CaY2BiO6 (R3), at 300 K by ML-r2SCAN+U -> lattice thermal conductivity without isotope scattering 4.1 W m⁻¹ K⁻¹
Ba8SrCd3H24O24 (I-42m), at 300 K by ML-r2SCAN -> lattice thermal conductivity without isotope scattering 1.04 W m⁻¹ K⁻¹
Ga3SbSe3 (R3m) by ML-r2SCAN -> κ_L (avg., isotopically pure, 300 K, r2SCAN-BTE) 6.6 W m⁻¹ K⁻¹
BaInSnI2OF3 (P4/nmm, tetragonal), 300 K by ML-r2SCAN -> lattice thermal conductivity without isotope scattering 1.06 W m⁻¹ K⁻¹
P2W2Se2S9 (Cmmm, orthorhombic), 300 K by ML-r2SCAN -> lattice thermal conductivity without isotope scattering 2.86 W m⁻¹ K⁻¹
HoIr3O6 (C2/m), at 300 K by ML-r2SCAN -> lattice thermal conductivity without isotope scattering 19.5 W m⁻¹ K⁻¹
PbVO3(OH) (P-1) by ML-r2SCAN -> κ_L (avg., isotopically pure, 300 K, r2SCAN-BTE) 1.34 W m⁻¹ K⁻¹
Sc2ZrWO8 (I-4, tetragonal), 300 K by ML-r2SCAN+U -> lattice thermal conductivity without isotope scattering 2.88 W m⁻¹ K⁻¹
AgZn2InSe4 (I-42m, tetragonal), 300 K by ML-r2SCAN+rVV10 -> lattice thermal conductivity without isotope scattering 2.52 W m⁻¹ K⁻¹
BaSnSi3O9 (P-6c2), at 300 K by ML-r2SCAN -> lattice thermal conductivity without isotope scattering 3.5 W m⁻¹ K⁻¹
Mg6SnO8 (Fm-3m, cubic), 300 K by ML-r2SCAN -> lattice thermal conductivity without isotope scattering 10.7 W m⁻¹ K⁻¹
Ag2MnAlO5 (P2_1, monoclinic), 300 K by ML-r2SCAN+U -> lattice thermal conductivity without isotope scattering 2.11 W m⁻¹ K⁻¹
BaIn2Te4 (P2/m, monoclinic) by ML-r2SCAN -> κ_L (avg., isotopically pure, 300 K, r2SCAN-BTE) 1.18 W m⁻¹ K⁻¹
Ag2ZnGeS4 (Pmn2_1, orthorhombic) by ML-r2SCAN -> κ_L (avg., isotopically pure, 300 K, r2SCAN-BTE) 1.17 W m⁻¹ K⁻¹
CaTl2In2Ge3Se8 (Pm, monoclinic) by ML-r2SCAN+rVV10 -> κ_L (avg., isotopically pure, 300 K, r2SCAN-BTE) 0.55 W m⁻¹ K⁻¹
Be3MnTe4 (Pmn2_1, orthorhombic), 300 K by ML-r2SCAN+rVV10 -> lattice thermal conductivity without isotope scattering 19.3 W m⁻¹ K⁻¹
Mg14ZnCoO16 (Pmmm, orthorhombic), 300 K by ML-r2SCAN+U -> lattice thermal conductivity without isotope scattering 29.4 W m⁻¹ K⁻¹
BaVO3 (P-1, triclinic), 300 K by ML-r2SCAN+U -> lattice thermal conductivity without isotope scattering 1.53 W m⁻¹ K⁻¹
In2AlAs3 (Cmc2_1, orthorhombic), temperature: 300 by ML-r2SCAN+rVV10 -> κ_L (avg., isotopically pure, 300 K, r2SCAN-BTE) 14.9 W m⁻¹ K⁻¹
Ca5Mg15S4O16 (P-4n2, tetragonal), 300 K by ML-r2SCAN+rVV10 -> lattice thermal conductivity without isotope scattering 9.3 W m⁻¹ K⁻¹
CuInSnS4 (Imma, orthorhombic), 300 K by ML-r2SCAN -> lattice thermal conductivity without isotope scattering 4.1 W m⁻¹ K⁻¹
SrEuAl3O7 (Cmm2, orthorhombic) by ML-r2SCAN -> κ_L (avg., isotopically pure, 300 K, r2SCAN-BTE) 3.13 W m⁻¹ K⁻¹
Ca2ScVO6 (P21/c), at 300 K by ML-r2SCAN -> lattice thermal conductivity without isotope scattering 3.5 W m⁻¹ K⁻¹
BaSiAs2 (I-42d, tetragonal), 300 K by ML-r2SCAN+rVV10 -> lattice thermal conductivity without isotope scattering 1.63 W m⁻¹ K⁻¹